Surrogate-model predictions

{"compound": "NbP(001) on a Ca4Sb2O(001) substrate", "method": "surrogate r2SCAN+rVV10", "remark": "this method failed a lab check: work of separation", "work of separation per unit area [J/m²]": 1.88}